Predictions of a model fitted to DFT for real and hypothetical materials:

ML-r2SCAN+rVV10 shifted to the HSE06 gap run on Hf5H5ClCuN3O2 in P21/c finished: α at 589 nm (direct transitions only) = 0.6 per μm
ML-r2SCAN+rVV10 run on Pm-3m strontium zirconate (110) covered by Pnma Ru2Si(001) finished: interfacial dipole energy = 1.19 eV
ML-r2SCAN meta-GGA run on Ga2SbPd2Rh in Cmcm finished: interconnect figure of merit ρλ = 14.2 ×10⁻¹⁶ Ω m²
ML-r2SCAN shifted to the HSE06 gap run on RuSi2O6 in P42/mnm finished: α at 589 nm (direct transitions only) = 0.0 per μm
ML-r2SCAN+rVV10 run on Ti16H11Ta4O3Re in P-1 finished: E_coh (SOC) = 5.18 eV per atom
ML-r2SCAN meta-GGA run on Rh6IrPd in P4/mmm finished: −ε_1/ε_2 at 633 nm = 1.17
ML-r2SCAN meta-GGA run on Hf2Ba3AgAl2 in P3m1 finished: luminous transmittance of a 10 nm thick film = 33.0 %
ML-r2SCAN meta-GGA run on HfFeRhPt in Cc finished: E = 202 GPa
ML-r2SCAN meta-GGA run on Mg5TaCo4 in P63/mmc finished: mean sound velocity v_m = 3.14 km/s
ML-r2SCAN meta-GGA run on Cu7Ag3Ge8Ir4 in R-3m finished: −ε_1/ε_2 at 633 nm = 0.17
ML-r2SCAN with HSE06 band edges run on Mg4CdS5 in I-4m2, Li on Mg's site, in the growth that favours it most (remark: further charges may be stable) finished: formation energy in the 0 charge state with the Fermi level at the valence band maximum = 1.15 eV
ML-r2SCAN meta-GGA run on HfS in P-6m2 finished: mean sound velocity v_m = 3.51 km/s
ML-r2SCAN and r2SCAN+rVV10 run on Mg3N2 in I4/mmm finished: lattice contribution to the permittivity ε_latt = 6.7
ML-r2SCAN+rVV10 and PBEsol+U run on Ba2MgCuSb2O in P63/mmc finished: lattice contribution to the permittivity ε_latt = 7.4
ML-r2SCAN meta-GGA run on Sc4HfP5 in Immm finished: root mean square (RMS) electron velocity on the Fermi surface = 7.18 ×10⁵ m/s
ML-r2SCAN+U shifted to the HSE06 gap run on Li6Mn4Cr3O7F9 in P-3m1 finished: lowest photon energy with direct absorption coefficient α_dir ≥ 1 μm⁻¹ = 3.07 eV